Co(0001) on HfO2(110) (polar orthorhombic hafnia structure) by ML-r2SCAN+rVV10 (remark: this method failed a lab check) → wetting angle θ 109 deg
Mg4AuGa (#59) by ML-r2SCAN meta-GGA → daylight transmission at 10 nm thickness 15.4 %